Estimates from a network trained on simulations for known or invented materials (not first-principles results).

Ga2Si2O7 (Fdd2, orthorhombic), interchange of one Si atom and one O atom, charge: 0 | ML-r2SCAN | close anti-site pair energy: 10.43 eV
NiTiAs (Pnma, orthorhombic) | ML-r2SCAN, quasi-harmonic to first order | average linear CTE at 300 K (r2SCAN): 11.1 10⁻⁶/K
BiSc3Te2 (C2/m) | ML-r2SCAN+rVV10 | predicted electronic band gap: 0.00 eV
Cu2SnTe3(010)/SiC(110) (F-43m) interface | ML-r2SCAN+rVV10 with HSE06 band edges (remark: this method failed a lab check) | Φ_Bn: 0.51 eV
Sc7In3CuSi2Ni (Cm, monoclinic) | ML-r2SCAN | predicted electronic band gap: 0.00 eV
Sm5Ni3C (P21/m), (100) surface | ML-r2SCAN | work function φ: 2.80 eV
ZnTmCsSe3 (Cmcm, orthorhombic) | ML-HSE06 | ion-clamped dielectric constant: 4.91
Co20Ir3B6 (Fm-3m, cubic) | ML-r2SCAN, quasi-harmonic to first order | average linear CTE at 300 K (r2SCAN): 10.7 10⁻⁶/K